Estimated by a model fitted to DFT

surrogate HSE06 gives the As-on-O substitution immediately neighbouring one Na atom in an interstitial position in crystalline InGaZnO4, with Ga and Zn ordered in rows (remark: shallow levels aren't counted) a E(+4/+2) − E_VBM of 0.85 eV.
surrogate HSE06 gives substitutional As on the Si sublattice next to interstitial O in β-Si3N4 (remark: shallow levels aren't counted) a +1/0 thermodynamic level (from VBM) of 1.52 eV.
ML-estimated HSE06 gives Fe on B's site next to interstitial Mn in cubic BN (remark: shallow levels aren't counted) an energy of the +2/+1 transition above the valence band top of 1.82 eV.
ML-HSE06 predicts that an interstitial Na atom and one Zr atom in place of a host Si atom side by side in orthorhombic Si2N2O (remark: shallow levels aren't counted) has a ε(0/-1) − E_V of 4.74 eV.
ML-predicted HSE06 hybrid DFT predicts that an interstitial vanadium atom adjacent to an interstitial H atom in alpha-quartz silica (remark: shallow levels aren't counted) has an ε(0/−) − E_v of 7.25 eV.
ML-estimated HSE06 gives the 1NN complex of Ti on the Hf sublattice with a single B atom replacing Hf in HfZrO4 (Pc) (an ordered alloy) (remark: shallow levels aren't counted) a transition level above valence band (+3/+2) of 0.33 eV.
surrogate HSE06 gives Ba in place of one Hf atom next to an extra, interstitial C atom in monoclinic HfO2 (remark: shallow levels aren't counted) a ε(+2/0) referenced to the valence band edge of 3.33 eV.
ML-HSE06 predicts that a nearest-neighbor pair of a P atom occupying a Zr site and Cl in place of one O atom in monoclinic ZrO2 (P21/c) (remark: shallow levels aren't counted) has a +5/+4 charge-state transition energy above the VBM of 0.02 eV.
surrogate HSE06 gives the S_O-Si_O pair in wurtzite ZnO (remark: shallow levels aren't counted) a (+4/+2) level measured from the valence band maximum of 0.4 eV.
ML-estimated HSE06 gives a nearest-neighbor pair of nickel on the tin site and carbon at an oxygen site in rutile SnO2 (remark: shallow levels aren't counted) a +3/+2 level relative to the VBM of 1.54 eV.
ML-predicted HSE06 gives a complex of C substituting for O and Mg at a Hf site in hafnon (HfSiO4) (remark: shallow levels aren't counted) a location of ε(+4/+2) above the valence band edge of 1.89 eV.
surrogate HSE06 predicts that Mg at a site normally held by Al and a single As atom replacing N on neighbouring sites in wurtzite AlN (remark: shallow levels aren't counted) has a transition level for +1/0 relative to the VBM of 1.38 eV.
estimated HSE06 predicts that Be on In's site next to Nb on Ga's site in CuAu-I ordered InGaAs2 (P-4m2) (an ordered alloy) (remark: shallow levels aren't counted) has a +1/-1 ionization level above the VBM of 0.55 eV.
surrogate HSE06 gives H at an interstitial site as a nearest neighbour of the Cu_i defect in cubic GaAs (remark: shallow levels aren't counted) a transition level above valence band (+2/0) of 0.37 eV.
ML-estimated HSE06 gives Cu on In's site next to Mg on In's site in zinc-blende InP (remark: shallow levels aren't counted) a transition level for -1/-2 relative to the VBM of 0.51 eV.
surrogate HSE06 gives the Zn_Mo-H_i complex in 2H-MoS2 (P63/mmc) (remark: shallow levels aren't counted) a transition level above valence band (-1/-2) of 1.07 eV.
estimated HSE06 gives Hf replacing an Al atom next to an extra, interstitial Na atom in theta-Al2O3 (C2/m) (remark: shallow levels aren't counted) a 0/-2 level, VBM-referenced of 6.53 eV.
ML-estimated HSE06 gives a complex of a Fe_B substitution and Zr replacing a B atom in zinc-blende BAs (remark: shallow levels aren't counted) a ε(+2/0) above the valence band maximum of 0.36 eV.
surrogate HSE06 gives a complex of substitutional Si on the Ga sublattice and interstitial O in wurtzite GaN (P63mc) (remark: shallow levels aren't counted) a transition level above valence band (+1/-1) of 2.28 eV.
ML-HSE06 gives B in place of one W atom paired with substitutional In on the W sublattice in tungstenite (WS2) (P63/mmc) (remark: shallow levels aren't counted) a transition level above valence band (-1/-2) of 0.57 eV.
ML-predicted HSE06 predicts that a complex of substitutional Y on the Mg site and Se substituting for O at nearest-neighbour separation in rock-salt MgO (remark: shallow levels aren't counted) has a +3/+2 thermodynamic level (from VBM) of 0.37 eV.
ML-predicted HSE06 gives a single Ca atom replacing Zn and Ni at an interstitial site on neighbouring sites in sphalerite ZnSe (remark: shallow levels aren't counted) a transition level above valence band (+2/+1) of 0.46 eV.
ML-predicted HSE06 gives a single Pd atom replacing C adjacent to substitutional Mg on the C site in diamond (remark: shallow levels aren't counted) a ε(-1/-2) referenced to the valence band edge of 4.9 eV.
ML-estimated HSE06 predicts that the Ga_C-Ge_Si complex in 4H-SiC (remark: shallow levels aren't counted) has a transition level above valence band (+1/0) of 0.63 eV.
ML-estimated HSE06 predicts that a complex of a Cu_Ge substitution and magnesium in place of one germanium atom in germanium (remark: shallow levels aren't counted) has a -1/-2 level relative to the VBM of 0.17 eV.
surrogate HSE06 gives a nearest-neighbor pair of a H interstitial and C substituting for O in rutile GeO2 (remark: shallow levels aren't counted) an energy of the +3/+1 transition above the valence band top of 1.41 eV.
estimated HSE06 gives a Cu interstitial beside a Cl atom occupying a Te site in sphalerite-type CdTe (remark: shallow levels aren't counted) a transition level above valence band (+2/0) of 1.35 eV.
ML-predicted HSE06 predicts that molybdenum substituting for gallium paired with interstitial lithium in monoclinic Ga2O3 (remark: shallow levels aren't counted) has a +2/+1 thermodynamic level (from VBM) of 2.72 eV.
ML-HSE06 gives a complex of a Mn_i interstitial and interstitial N in SiGe, ordered as zinc blende (the real alloy is random) (remark: shallow levels aren't counted) a transition level above valence band (+1/0) of 0.49 eV.
ML-predicted HSE06 predicts that a nearest-neighbor pair of Zr at a Ca site and P substituting for F in fluorite CaF2 (remark: shallow levels aren't counted) has a (+1/0) level measured from the valence band maximum of 4.71 eV.
ML-estimated HSE06 gives C replacing an Y atom next to a N atom at an interstitial site in bixbyite Y2O3 (remark: shallow levels aren't counted) a transition level above valence band (0/-1) of 3.54 eV.
ML-estimated HSE06 gives the Ag_Ti-C_Ti pair in anatase TiO2 (remark: shallow levels aren't counted) a ε(-1/-3) referenced to the valence band edge of 1.78 eV.